Machine-learning estimates, not calculations

Crystal	Functional	Remark	Result
P-31c Ti3O(0001) on Pm-3m Sc3InN(110)	surrogate r²SCAN+rVV10	-	work of separation (WoS) 2.49 J/m^2
NbAs(101)/LaYO3(001)	surrogate r²SCAN+rVV10	this method failed a lab check: work of separation	work of separation (WoS) 2.1 J/m^2
WC(10-10)/Li2CeP2(0001)	surrogate r²SCAN+rVV10	this method failed a lab check: work of separation	work of separation (WoS) 0.96 J/m^2
Mg(10-10)/SrCu2O2(100)	surrogate r²SCAN+rVV10	this method failed a lab check: work of separation	work of separation (WoS) 1.21 J/m^2
Pt2Si3(0001)/Pt2B(0001)	surrogate r²SCAN+rVV10	-	work of separation (WoS) 3.38 J/m^2
HoMg(110)/AlSb(110)	surrogate r²SCAN+rVV10	this method failed a lab check: work of separation	work of separation (WoS) 1.74 J/m^2
ErMg(110)/RbTbSe2(10-14)	surrogate r²SCAN+rVV10	this method failed a lab check: work of separation	work of separation (WoS) 1.11 J/m^2
HfSiO4(100)/MgAl2C2(0001)	surrogate r²SCAN+rVV10	-	work of separation (WoS) 1.27 J/m^2
Hf(0001)/TiSi2(010) (Fddd)	surrogate r²SCAN+rVV10	-	work of separation (WoS) 3.74 J/m^2
P6/mmm ZrB2(11-20) on Fm-3m Pb(110)	surrogate r²SCAN+rVV10	-	work of separation (WoS) 2.04 J/m^2
NaBr(100)/CaS(100)	surrogate r²SCAN+rVV10	-	work of separation (WoS) 0.74 J/m^2
P63/mmc Be(10-11) on Pmna PdP2O6(210)	surrogate r²SCAN+rVV10	this method failed a lab check: work of separation	work of separation (WoS) 2.26 J/m^2
F-43m BN(110) on Pca21 ZrO2(110)	surrogate r²SCAN+rVV10	-	work of separation (WoS) 2.5 J/m^2
TaS2(0001)/Sn2S3(001)	surrogate r²SCAN+rVV10	this method failed a lab check: work of separation	work of separation (WoS) 0.29 J/m^2
KN3(112)/MgGeAs2(110)	surrogate r²SCAN+rVV10	-	work of separation (WoS) 0.45 J/m^2
Nb3Sn(110)/RbI(110)	surrogate r²SCAN+rVV10	this method failed a lab check: work of separation	work of separation (WoS) 0.75 J/m^2
PtCoO2(0001)/ErAs(100)	surrogate r²SCAN+rVV10	-	work of separation (WoS) 3.88 J/m^2
TaIr3(110)/NbRu(110)	surrogate r²SCAN+rVV10	-	work of separation (WoS) 5.44 J/m^2
Be(0001)/Pd2Si(0001)	surrogate r²SCAN+rVV10	-	work of separation (WoS) 3.08 J/m^2
P(010)/NaCl(110)	surrogate r²SCAN+rVV10	-	work of separation (WoS) 0.25 J/m^2
ZrNi3(0001)/Ge2ON2(010)	surrogate r²SCAN+rVV10	this method failed a lab check: work of separation	work of separation (WoS) 3.29 J/m^2
Nb4O5(100)/ZrRu(100)	surrogate r²SCAN+rVV10	-	work of separation (WoS) 4.37 J/m^2
P42/n Nb3Si(100) on Pcca BiGaO3(010)	surrogate r²SCAN+rVV10	this method failed a lab check: work of separation	work of separation (WoS) 1.75 J/m^2
CaAg(111)/cubic C(110)	surrogate r²SCAN+rVV10	this method failed a lab check: work of separation	work of separation (WoS) 2.17 J/m^2
YPd3(110)/ScAlN2(110) [wurtzite (10-10)]	surrogate r²SCAN+rVV10	this method failed a lab check: work of separation	work of separation (WoS) 2.3 J/m^2
Re(10-10)/TaC(100)	surrogate r²SCAN+rVV10	-	work of separation (WoS) 3.42 J/m^2
Li(110) on top of MoSi2(110)	surrogate r²SCAN+rVV10	this method has passed no lab check, and failed one on pairs that react	interfacial cleavage energy 1.85 J/m^2
Ba2SnO4(001)/MgSiAs2(101)	surrogate r²SCAN+rVV10	-	work of separation (WoS) 0.84 J/m^2
Ti5Si3(10-10)/Nb3Sn(110)	surrogate r²SCAN+rVV10	-	work of separation (WoS) 5.28 J/m^2
R-3m HgIn(10-14) on P63/mmc Co(10-10)	surrogate r²SCAN+rVV10	-	work of separation (WoS) 2.28 J/m^2
LaH2(111)/RbDyO2(10-14)	surrogate r²SCAN+rVV10	this method failed a lab check: work of separation	work of separation (WoS) 0.94 J/m^2
TaTe2(20-1)/Ta2N(10-10)	surrogate r²SCAN+rVV10	-	work of separation (WoS) 1.55 J/m^2